CsLu3Bi3Cl21 [I4/mcm]; ML-r2SCAN+rVV10; hole mass: 6.2 m_e